A fitted model's guesses (not first-principles results):

[ML-r2SCAN+rVV10] Ca2SnSb2 in P42/nmc: estimated band gap Eg = 0.00 eV
[ML-r2SCAN+rVV10] MgGa2H2F6 in C2/m: hole effective mass mp* = 4.3 m_e